# ML estimates

* PaMo₂Si₂ (No. 139): ML-r²SCAN predicted band gap including spin-orbit coupling 0.00 eV
* AgSi₄Sn (No. 12): ML-r²SCAN ε2^inter(5 eV) 10.6
* AgInSeS (I212121): ML-r2SCAN and r2SCAN+rVV10 maximum polar-mode LO frequency ωLO 319 cm⁻¹
* SrPt₃Ag₂ (No. 191): ML-r²SCAN resistivity–mean free path product along the worst axis 19.3 ×10⁻¹⁶ Ω m²
* Cs2PdSe2 (Immm): ML-r2SCAN + SOC α (VB spin splitting) 0.0000 eV Å
* CrRh₅ (No. 65): ML-OFR2 absolute value of the spin polarization at EF 2.6 %
* YGaGe (No. 12): ML-r²SCAN reflectivity for light of wavelength 650 nm 53.3 %
* CsLiThS₃ (No. 63): ML-HSE06 predicted SOC-corrected minimum direct gap 3.81 eV